Predictions of a model fitted to DFT (not calculations)

- RbSrGaF6 [P312]: ML-r2SCAN meta-GGA ΔH_f -3.4 eV/atom
- AgLaBaTeSe2 [Cmcm], (110) facet: ML-r²SCAN+rVV10 γ_surf 0.6 J/m²
- MnAg7Ge2 [I4/mmm], (001) surface: ML-r2SCAN meta-GGA electron work function 4.3 eV
- InNaK2As2 [Cmce], As interstitial: ML-HSE06 hybrid DFT (remark: further charges may be stable) (0/-) acceptor level above the valence band 0.9 eV